Hf4ZnIn2(010) (Cmmm) was studied in ML-r²SCAN, where its surface formation energy equals 1.43 J/m^2. Cs5AgAs2 (R-3m) was studied in ML-r2SCAN+rVV10, where its effective mass of a hole (m*h) equals 1.30 m₀.